{"formula": "monoclinic RhAs₂", "sg": "P2₁/c", "case": "O replacing As", "xc": "ML-r²SCAN with HSE06 band edges", "remark": "further charges may be stable", "donor level (+/0) below Ec [eV]": 0.19}
{"formula": "ZnAs2O4", "sg": "P21/c", "case": "V on Zn's site", "xc": "ML-r²SCAN+rVV10 with HSE06 band edges", "remark": "further charges may be stable", "donor level (+/0) below Ec [eV]": 1.85}